NiBaSe2 [P4/nmm], Se/Ba site exchange, charge: 0 by ML-r2SCAN+rVV10 => close anti-site pair energy 4.59 eV
SnGaZnGeAs4 [I-4] by ML-r2SCAN => ΔH_f -0.13 eV atom⁻¹
CaP4O11 [P21/c] by ML-r2SCAN => m_e* 0.58 m_0
VIrSi2 [P21/m] by ML-r2SCAN => bulk modulus K 188 GPa
InGaO3 [C2/m], at 300 K by ML-r2SCAN+rVV10 => lattice thermal conductivity without isotope scattering 18.4 W/(m·K)
LaHf3Zn2Ge2Pd [I4/mmm], Hf/Ge site exchange, charge: 0 by ML-r2SCAN => close anti-site pair energy 2.62 eV
In2Ga4S9 [Cmc21] by ML-r2SCAN+rVV10 => elastic shear modulus 21.1 GPa
Pt3Ga2Al [P-6m2] by ML-r2SCAN => elastic shear modulus 65 GPa
cubic ThSe(100)/cubic GaP(100) interface by ML-r2SCAN+rVV10 (remark: this method failed a lab check) => W_sep 1.55 J m⁻²
ZrSi2 on ZnO(0001) by ML-r2SCAN => interface energy E_int -3.00 J m⁻²
Si0.25Ge0.75/Si0.875Ge0.125 on Si0.5Ge0.5(001) by ML-HSE06 with spin–orbit coupling (remark: this method failed a lab check) => valence band offset E_v(Si0.25Ge0.75) − E_v(Si0.875Ge0.125) 0.46 eV
Ga2Pt2La [I4/mmm], (112) slab by ML-RPBE => RPBE adsorption energy of H -0.15 eV
cubic Al(100)/tetragonal PdS(001) interface by ML-r2SCAN+rVV10 (remark: this method failed a lab check) => W_sep 2.29 J m⁻²
tetragonal MgF2(110)/hexagonal Ti2GaC(0001) interface by ML-r2SCAN+rVV10 (remark: this method failed a lab check) => W_sep 1.61 J m⁻²
MoGaCaF6 [P-31c] by ML-r2SCAN+U => m_e* 0.90 m_0
Rb4NpY3Te8 [R-3m] by ML-r2SCAN+rVV10 => ΔH_f -1.61 eV atom⁻¹